Estimates, from a fitted model

For each compound: ML-estimated formation enthalpy [eV/atom]; ML-estimated melting temperature [K]; ML-estimated highest optical phonon frequency [cm⁻¹]
Sn2Te: -0.17, 730, 124
B3N: -0.51, 2029, 1291
Cu3Bi: 0.06, 943, 205
Cs2TlF3: -2.5, 758, 236
MnZr2O5: -3.3, 2159, 719
SrH17B5: -0.18, 399, 2682
Nb3Yb: -0.01, 1718, 219
Ga2SiO4H2: -1.9, 799, 2294
Be3As2: -0.28, 1766, 602
Ba(HSe)2: -1.0, 784, 2449
Zn0.96Cu0.021Ba0.009Pb0.01TiO3: -2.7, 1634, 735
Zr5Ce: -0.05, 1606, 196
FeMn: -0.03, 1645, 255
Gd3H10: -0.59, 1301, 1582
BaZrSeO6: -2.5, 1718, 789
Mg3Ce2Na3Br15: -1.9, 810, 257
SnAlCaO4F: -3.0, 1984, 842
SnAg10Cr2S10: -0.36, 1052, 378
CuAlS2BrO8: -1.7, 887, 1347
Sr4Sb2O: -1.7, 1687, 291
YGe2 (Imma): -0.66, 1365, 245
Sn3La5: -0.79, 1856, 148
Eu2NBr: -1.7, 1543, 283
CeLiRb2Cl6 (Fm-3m): -2.5, 967, 285
La2Br3N: -2.2, 1315, 396
NiP2O6: -2.2, 1331, 1269
MgBa: -0.09, 909, 159
Cu3V4InS10: -0.8, 1307, 415
In3KHI11: -0.66, 477, 625
Rh24Pd76: 0.03, 1739, 214
NiNb3: -0.11, 1807, 284
CuH6WO7: -1.3, 734, 3281